Estimates from a network trained on simulations for known or invented materials (not simulated directly).

compound; space group; functional; result
FeW4Si3; I4/mcm, #140; ML-DFT-r2SCAN; mass density 13.4 g/cm³
Sr3GdInSe6; P21/m; ML-r2SCAN+rVV10; Poisson coefficient 0.264
MgSc7Zn10Cu16; R-3m; ML-DFT-r2SCAN; interband ε2 at 5 eV 7.77
SnMn3VTi; P3m1, #156; ML-DFT-r2SCAN; volume-normalized absorption cross section of a small nanosphere in water (700–1350 nm) 4.85 μm²/μm³